{"compound": "orthorhombic Sb₂S₃(101)/cubic Cu₃TaS₄(110) interface, lattice match 2", "method": "ML-r²SCAN+rVV10", "remark": "this method failed a lab check", "work of separation W_sep [J/m2]": 0.53}
{"compound": "KCaN₃O₆", "space_group": "R3", "method": "ML-r2SCAN", "electron effective mass [mₑ]": 10.0}
{"compound": "TlScTiTe5", "space_group": "Pbcm", "method": "ML-r²SCAN+rVV10", "shear modulus G [GPa]": 16.9}
{"compound": "(Si₀.₉₇Hf₀.₀₃)O₂ glass", "method": "ML-r²SCAN+rVV10", "remark": "a learned potential made the glass", "Young modulus [GPa]": 68}